ML estimates for known or invented materials (not calculations)

We ran ML-r2SCAN+rVV10 with HSE06 band edges on a MgO(100) [Fm-3m]/Cu2ZnGeSe4(001) [I-42m] stack and found that its hole barrier from the film into the substrate is -2.15 eV. When HfO2-ZrO2-BaO glass (molar ratio 60:23:17) is calculated with ML-r2SCAN+rVV10 (remark: a learned potential made the glass), the per-atom formation energy is -3.67 eV atom⁻¹. We ran ML-r²SCAN on MoB in contact with AlGaN2(0001) and found that its interfacial energy is 2.19 J/m^2. When S46Ge42As12 glass is calculated with ML-HSE (remark: a learned potential made the glass), the estimated bandgap without tail states is 2.04 eV. When Ge on Ta's site in Ge2Ta2O9 [R-3c] (in the growth that favours it most) is calculated with ML-r2SCAN with HSE06 band edges (remark: further charges may be stable), the ΔHf (EF = E_VBM + Eg/2) is 0.84 eV. When Ge and N on each other's sites in orthorhombic Zr3GeN2 [#71] (charge: 0) is calculated with ML-r²SCAN, the formation energy of a pair of neighbouring anti-site defects is 3.91 eV. We ran ML-r2SCAN+U on triclinic Zn(OH)2·H2O [#1] and found that its CBM effective mass is 0.47 m₀. We ran ML-r²SCAN on monoclinic Sr2PdGa2 [#12] and found that its B0 is 41.8 GPa.